# Surrogate-model predictions for possibly hypothetical materials (not simulated directly)

When La9Mg2Co3Cu13 in P21/m is calculated with ML-r2SCAN, the interband part of Im ε(ω) at a photon energy of 0.75 eV is 58.
We ran ML-r2SCAN on Rh6Sn5B2 in P-62m and found that its Young's modulus is 199 GPa.
When SrLa3Pd8 in R3m is calculated with ML-r2SCAN, the reflectance trough wavelength is 503 nm.
We ran ML-r2SCAN+rVV10 shifted to the HSE06 gap on CuH7C9N6 in P21/c and found that its threshold energy for direct absorption of 1 per micrometer is 2.74 eV.